# Estimates from a network trained on simulations (not simulated directly)

We ran ML-r²SCAN+U on Mn3TiHfSr8O17 in R-3 and found that its formation energy per atom is -3.0 eV atom⁻¹.
When AlPt2Er in P63/mmc is calculated with ML-DFT (r2SCAN), the formation energy per atom is -1.3 eV atom⁻¹.
We ran ML-DFT (r2SCAN) on WGaSi2 in P21/m and found that its formation energy per atom is -0.1 eV atom⁻¹.
When RhZrLiGe in F-43m is calculated with ML-DFT (r2SCAN), the formation energy per atom is -0.8 eV atom⁻¹.
We ran ML-r²SCAN+rVV10 on Rb2ScCuP2 in P-4m2 and found that its formation energy per atom is -0.8 eV atom⁻¹.
When Cd4TeSe3 in R3m is calculated with ML-DFT (r2SCAN), the formation energy per atom is -0.7 eV atom⁻¹.
We ran ML-r²SCAN+rVV10 on GaHgTlTe4 in I-4 and found that its formation energy per atom is -0.2 eV atom⁻¹.
When Cs2UBr5Cl in P2 is calculated with ML-r²SCAN+U+rVV10, the formation energy per atom is -1.9 eV atom⁻¹.
When Mg2Be2GeTe3S3 in P-1 is calculated with ML-r²SCAN+rVV10, the formation energy per atom is -0.8 eV atom⁻¹.
We ran ML-DFT (r2SCAN) on MoLa2N4 in Pnma and found that its formation energy per atom is -1.3 eV atom⁻¹.
When IrGd2O5 in Immm is calculated with ML-DFT (r2SCAN), the formation energy per atom is -2.6 eV atom⁻¹.
We ran ML-hybrid DFT (HSE06) on YAsSe4 in P21 and found that its formation energy per atom is -0.9 eV atom⁻¹.